Estimates for ideal, clean interfaces

compound  theory  remark  work of separation [J/m²]
LaOBr (001)/CuGaTe$_2$ (110) stack  estimated r2SCAN+rVV10  -  0.21
Ti (10$\bar{1}$0)/Mg (0001) stack  estimated r2SCAN+rVV10  -  2.38
SrHg (100)/CdO (100) stack  estimated r2SCAN+rVV10  this method failed a lab check: work of separation  1.44
V (100)/Hf$_2$Si (211) stack  estimated r2SCAN+rVV10  -  4.01
SiC (110) [F$\bar{4}$3m]/TlSbTe$_2$ (0001) stack  estimated r2SCAN+rVV10  -  0.75
TaSb$_2$ (20$\bar{1}$)/CuAl$_2$ (101) stack  estimated r2SCAN+rVV10  -  1.63
Cu (111)/KI (110) stack  estimated r2SCAN+rVV10  this method failed a lab check: work of separation  0.44
Pd (111)/Ba$_2$TiO$_4$ (001) stack  estimated r2SCAN+rVV10  this method failed a lab check: work of separation  0.94
Co$_2$MnSn (100)/LaBi (100) stack  estimated r2SCAN+rVV10  -  2.2
hexagonal GaN (11$\bar{2}$0)/K$_2$SO$_4$ (100) stack  estimated r2SCAN+rVV10  -  0.58
ZrC (100)/Ti$_5$Si$_3$ (10$\bar{1}$0) stack  estimated r2SCAN+rVV10  -  3.09
Ti$_2$InN (10$\bar{1}$0)/Cu (100) stack  estimated r2SCAN+rVV10  -  1.89
cubic ZnS (111)B/Cu$_2$HgSiS$_4$ (010) stack  estimated r2SCAN+rVV10  -  0.62
film of Pt$_3$Sn (111) on CaWO$_4$ (112)  estimated r2SCAN+rVV10  this method failed a lab check: a work of adhesion's change between two substrates  0.66
Zn (0001)/Ti$_6$O (10$\bar{1}$0) stack  estimated r2SCAN+rVV10  -  3.26
AlTi$_4$N$_3$ (0001)/FeNi$_3$ (111) stack  estimated r2SCAN+rVV10  -  5.56